{"compound": "Zr2Sc2GeSbAs4", "space_group": "Fm-3m", "system": "(110) surface", "method": "ML-r2SCAN", "work function Φ [eV]": 4.23}